ML estimates for possibly hypothetical materials (not calculations)

| Compound | Symmetry | Functional | Result |
|---|---|---|---|
| Ru₂Fe₂Zr | C2/m, #12 | ML-DFT (r2SCAN) | rms electron group velocity at E_F 3.01 ×10⁵ m/s |
| Y2GeMoO8 | I-4 | ML-DFT (r2SCAN) | ρ 5.59 g cm⁻³ |
| LiCl (100) on top of K₂PtCl₆ (100) | - | ML-r2SCAN+rVV10 | interface dipole Δ 0.48 eV |
| CsCd₁₃ | Fm3̄c, #226 | ML-DFT (r2SCAN) | ε_2^inter(0.5 eV) 48 |